{"compound": "Ga2Si5O13", "space_group": "C2/c, No. 15", "method": "ML-HSE", "predicted band gap [eV]": 6.36}
{"compound": "KLu(P2O4)(SO4)·H2O", "space_group": "P21/c, No. 14", "method": "ML-HSE", "predicted band gap [eV]": 7.21}
{"compound": "C14H9F5I2O2", "space_group": "P21, No. 4", "method": "ML-HSE", "predicted band gap [eV]": 4.36}
{"compound": "Rb2Zn13Se14", "space_group": "P-4m2, No. 115", "method": "ML-HSE", "predicted band gap [eV]": 2.14}